Surrogate-model predictions

1. wurtzite BeO (P63mc), In on Be's site next to Se on O's site: ML-HSE06 Eb for In_Be (q = -1) + Se_O (q = -2) -> (In_Be–Se_O) (q = -3) (positive = bound) 1.03 eV
2. CaF2 (Fm-3m), Cu migration by the vacancy mechanism, fluorite-type, on Ca's site, paired with a vacancy of Ca, charge -3: estimated HSE06 migration barrier 1.68 eV